formula  symmetry  method  mean linear thermal expansion coefficient at 300 K from r2SCAN [ppm/°C]
BaB2N16  No. 65  ML-r2SCAN, quasi-harmonic to first order  30.2